# Values estimated by a neural network for possibly hypothetical materials

ML-r²SCAN+rVV10 run on Ni1 P2 Rb2 (Cmcm) finished: hole mass = 2.06 m_e
ML-r²SCAN+rVV10 run on bilayer AuI (remark: this method failed a lab check) finished: work of separation = 0.262 J/m²
ML-r²SCAN with hybrid band edges run on amorphous Zr0.8Ti0.2O1.22N0.52 on 4H-SiC (remark: a learned potential made the glass; this method failed a lab check) finished: electron barrier = -0.55 eV
ML-r²SCAN+rVV10 with HSE06 band edges run on film of orthorhombic CaH₂ (001) on monoclinic As₂Se₃ (010) finished: valence offset (film less substrate) = -0.37 eV
ML-HSE06 + spin-orbit coupling run on InAlP (In fraction 0.6875)–In₀.₄₃₇₅Al₀.₁₈₇₅Ga₀.₃₇₅As₀.₈₇₅P₀.₁₂₅ heterointerface on a (001) In₀.₆₂₅Al₀.₃₇₅As substrate (remark: this method failed a lab check) finished: electron barrier from the first layer into the second = -0.47 eV
ML-r²SCAN+rVV10 run on O1 S1 W1 (R3m), S/O site exchange, charge: 0 finished: energy to exchange two nearby atoms = 0.78 eV
ML-DFT-r2SCAN run on ZrCr2B6 (Immm) finished: predicted band gap = 0.00 eV
ML-r²SCAN+rVV10 run on hexagonal LaBr₃ (10-10)/corundum-type Mg₄Nb₂O₉ (0001) interface (remark: this method failed a lab check) finished: work of separation = 0.30 J/m²
ML-DFT-r2SCAN run on ordered Ga₀.₁₈₇₅In₀.₈₁₂₅ (R3c), In/Ga site exchange, charge: 0 finished: energy to exchange two nearby atoms = -0.04 eV
ML-r²SCAN with HSE06 band edges run on diamond (111) covered by ZrC (remark: this method failed a lab check) finished: electron barrier = 4.25 eV
ML-r²SCAN+rVV10 run on Cs2SnH2F4 (I4/mmm) (remark: without LO-TO splitting) finished: highest zone-center phonon frequency = 1910 cm-1
ML-DFT-r2SCAN run on amorphous SiO2/HfO2 with an oxide layer of 50% Al and 50% Sn (remark: a learned potential made the glass; this method failed a lab check; the HfO2 is largely crystalline) finished: threshold shift = 0.047 V
ML-DFT-r2SCAN run on C6 Ga4 Zr3 (R-3m), neutral Ga vacancy, Ga-rich finished: formation energy = 1.90 eV
ML-DFT-r2SCAN run on Hf3Ta2B6 (Cmmm) finished: phonon-limited resistivity at 300 K = 13.1 μΩ cm
ML-DFT-r2SCAN run on Mg1 O5 Si2 (C2/c), (001) surface finished: ionization energy = 7.04 eV
ML-DFT-PBEsol run on Sc3Pt2Ge3 (Cm) finished: phonon-limited resistivity at 300 K = 59 μΩ cm